Output of a DFT surrogate (not simulated directly)

| Formula | Space group | Method | Result |
|---|---|---|---|
| tetragonal SrLaIn6 | P4/mmm, No. 123 | ML-r2SCAN | plasma frequency 5.57 eV |
| Nb2GaB6 | P6/mmm | ML-r²SCAN+rVV10, from the Fermi surface | mean intraband plasma frequency 5.74 eV |
| triclinic Sr2O3Al9 | P1, No. 1 | ML-r2SCAN | plasma frequency 3.26 eV |
| tetragonal Pt9Cu2Ag | P4/mmm, No. 123 | ML-r2SCAN | plasma frequency 5.74 eV |